ML-r2SCAN+rVV10 with HSE06 band edges gives a V(Mo) center in Mo2Se5 in #143 (remark: further charges may be stable) a (0/1−) acceptor level above the valence band of 0.61 eV.